formula	space group	case	theory	remark	result
AlTi4N3(0001) [P63/mmc]/SrSnO3(101) [Pnma] interface, lattice match 2	-	-	ML-r2SCAN+rVV10 with HSE06 band edges	this method failed a lab check	electron barrier height -0.23 eV
CrSi2	Fddd	native Si interstitial	ML-HSE06	further charges may be stable	ε(0/1+) − Ev 0.73 eV
amorphous Al74Sb17Mg9 oxide	-	-	ML-r2SCAN	a learned potential made the glass	estimated band gap Eg including band-tail states 3.38 eV
Ba5La3F19	R3m	-	ML-HSE06	-	estimated bandgap energy 8.51 eV
(0 0 1) ClH2O2Tm surface	P21/m	from the bulk band edges	ML-r2SCAN+rVV10	4f levels left out	ionization energy 7.71 eV
(1 0 3) Bi2Ga2Sr surface	I4/mmm	-	ML-r2SCAN	-	vacuum work function 3.79 eV
(0 1 0) BaF7V surface	P21/m	-	ML-r2SCAN	-	ionization energy 9.35 eV
O8Sc5Tl	C2/m	-	ML-r2SCAN	-	estimated bandgap energy 3.55 eV
(1 0 0) Ga2Ni2Sn3SrTi surface	Cmcm	-	ML-r2SCAN	-	vacuum work function 4.00 eV
NaHf3N4	C2/m	neutral N vacancy, N-rich	ML-r2SCAN	-	E_f 4.14 eV
GaLa3Te6	Cmc21	-	ML-r2SCAN+rVV10	-	electron band mass 0.64 m_e
KO12P4Pr	C2/c	-	ML-r2SCAN	4f levels left out	estimated bandgap energy 6.42 eV
β-(AlxIn1−x)2O3 (x = 0.75)/β-AlxIn1−xGaO3 (x = 0.5) heterostructure on β-Ga2O3(010)	-	-	an ML model of a dielectric-dependent hybrid + SOC	this method failed a lab check	valence-band edge of the first layer above that of the second layer -0.44 eV
BaZr0.25Ge0.75O3/KTa0.5Nb0.5O3 on BaSn0.5Ti0.5O3(001)	-	-	an ML model of a dielectric-dependent hybrid + SOC	this method failed a lab check	valence-band edge of the first layer above that of the second layer -0.01 eV
Zn5TiPd6	Cmmm	-	ML-r2SCAN	-	shear modulus 54 GPa
amorphous Fe77P6Si17	-	-	ML-r2SCAN	a learned potential made the glass	gravimetric density 6.97 g/cc